# Output of a DFT surrogate for materials that may not exist

[ML-r²SCAN] Rh3Cu2Sb (P-3m1): rms Fermi velocity = 3.85 ×10⁵ m/s